Surrogate-model predictions for known or invented materials (not simulated directly).

ML-r2SCAN+rVV10 with HSE06 band edges run on Fm-3m K2O(111)/R-3c Al2O3(0001) finished: valence-band offset (K2O minus Al2O3) = 1.6 eV
ML-r2SCAN+rVV10 run on KNaSiSe3 (No. 12) finished: predicted band gap = 2.4 eV
ML-r²SCAN run on Ba4CaTi6Ga2 (No. 212), (100) slab finished: specific surface energy = 0.5 J/m²
ML-r2SCAN+rVV10 run on VOF (No. 59) finished: predicted band gap = 0.6 eV
ML-r²SCAN run on RaNi3S3 (P63/m) finished: plasma energy ħω_p = 2.4 eV
ML-r2SCAN+rVV10 with HSE06 band edges run on P42/mnm IrO2(110) on a P-3m1 La2O2Se(0001) substrate (remark: this method failed a lab check) finished: E_c − E_F at the interface = 2.5 eV
ML-HSE06+SOC run on junction between In0.4375Ga0.5625As0.375Sb0.625 and In0.375Ga0.625As0.5625Sb0.4375 on GaSb(001) (remark: this method failed a lab check) finished: valence-band offset (In0.4375Ga0.5625As0.375Sb0.625 minus In0.375Ga0.625As0.5625Sb0.4375) = 0.1 eV
ML-r2SCAN+rVV10 with HSE06 band edges run on CaMnBeP2 (No. 164), missing phosphorus atom, at the chemical potential limit most favorable to the defect (remark: further charges may be stable) finished: E_form (E_F at midgap) = 1.8 eV